## AcBa2F8Tl (C2/c)
ML-r2SCAN+U and HSE06 results
highest polar longitudinal frequency: 382 cm-1

## Y2GeO5 (C2/c)
ML-DFT-r2SCAN results
highest polar longitudinal frequency: 850 cm-1